Machine-learning estimates, not calculations

{"formula": "monoclinic hafnia", "case": "Mo–S complex (Mo_{Hf}–S_{O})", "xc": "surrogate HSE", "remark": "shallow levels aren't counted", "transition level above valence band (-3/-4) [eV]": 5.64}